Machine-learning estimates, not calculations

| Crystal | Method | Remark | Result |
|---|---|---|---|
| face-centered cubic lead(110)/cubic TiW(100) [bcc (100)] | estimated r²SCAN+rVV10 | - | work of separation per unit area 2.4 J/m2 |
| fcc copper(110)/cubic barium zirconate (100) | estimated r²SCAN+rVV10 | this method failed a lab check: work of separation | work of separation per unit area 1.3 J/m2 |
| rhodium(111) coating on orthorhombic perovskite-type lanthanum indate (100) | estimated r²SCAN+rVV10 | this method failed a lab check: a work of adhesion's change between two substrates | interface separation energy 1.9 J/m2 |
| face-centered cubic gold(110)/hexagonal vanadium aluminum carbide (0001) | estimated r²SCAN+rVV10 | - | work of separation per unit area 3.5 J/m2 |